Li(110) in contact with MoC(10−10) by ML-r2SCAN+rVV10 (remark: this method failed a lab check) → contact angle θ 0 degrees
Pt3Sn(111) in contact with CoSi(001) by ML-r2SCAN+rVV10 (remark: this method failed a lab check) → contact angle θ 23 degrees
TiN(001) on CaCO3(10−14) (calcite structure) by ML-r2SCAN+rVV10 (remark: this method failed a lab check) → contact angle θ 125 degrees
AgMg(110) in contact with LaAlO3(10−14) by ML-r2SCAN+rVV10 (remark: this method failed a lab check) → contact angle θ 90 degrees
V(110) in contact with β-gallia-type Ga2O3(100) by ML-r2SCAN+rVV10 (remark: this method failed a lab check) → contact angle θ 105 degrees
K(110) in contact with anatase-type TiO2(101) by ML-r2SCAN+rVV10 (remark: this method failed a lab check) → contact angle θ 2 degrees
K(110) in contact with Bi2O3(−101) by ML-r2SCAN+rVV10 (remark: this method failed a lab check) → contact angle θ 9 degrees
Cr(110) in contact with Sb2O3(100) by ML-r2SCAN+rVV10 (remark: this method failed a lab check) → contact angle θ 134 degrees